Machine-learning estimates, not calculations

## polar orthorhombic HfO2, nearest-neighbour pair of S substituting for O and a single La atom replacing Hf
ML-estimated HSE06 results
reaction energy gain for La_Hf(-1) + S_O(+4) → La_Hf–S_O(+3): 1.21 eV

## α-Al2O3, substitutional B on the Al site and the Mo_Al substitutional defect side by side
ML-estimated HSE06 results
binding energy (positive if they attract) (B_Al(0) + Mo_Al(0) → B_Al–Mo_Al(0)): 0.47 eV